rhombohedral LaMg9Sc2Sn3 [R-3m, No. 166] / ML-r2SCAN meta-GGA / E-modulus: 75 GPa
cubic Hf3Al3C [Fd-3m, No. 227] / ML-r2SCAN meta-GGA / E-modulus: 231 GPa
rhombohedral La25Mg2Sc6Al3 [R3m, No. 160] / ML-r2SCAN meta-GGA / bulk modulus B: 31 GPa
tetragonal Ta4ZnSi [P4/mcc, No. 124] / ML-r2SCAN meta-GGA / interband contribution to ε2 at 5 eV: 10
monoclinic CaMn(VO4)2 [C2/m, No. 12] / ML-r²SCAN+U / logarithmic volume derivative of the magnetic moment: 0.2
tetragonal Ba2PbRuO6 [I4/mmm, No. 139] / ML-r²SCAN shifted to the HSE06 gap / long-wavelength birefringence: 0.24
clinopyroxene CaMnGe2O6 / ML-r²SCAN+U / Curie–Weiss θ: -19 K
monoclinic Mn3Cs2Cl8 [C2/m, No. 12] / ML-r²SCAN+U+rVV10 / phonon free energy at 1000 K: -461 meV atom⁻¹
tetragonal Li2BeGeTe4 [I-42m, No. 121] / ML-r2SCAN meta-GGA / atomization energy per atom: 3.0 eV atom⁻¹
trigonal La2RhPd3Sb2 [P3m1, No. 156] / ML-r2SCAN meta-GGA / E-modulus: 83 GPa
orthorhombic IrSF [Pbcn, No. 60] / ML-r²SCAN+rVV10 / volume: 15 A^3/atom
monoclinic Sr6Sb3As2Te [C2/m, No. 12] / ML-r2SCAN meta-GGA / average interband ε₂ between 800 and 2500 nm: 6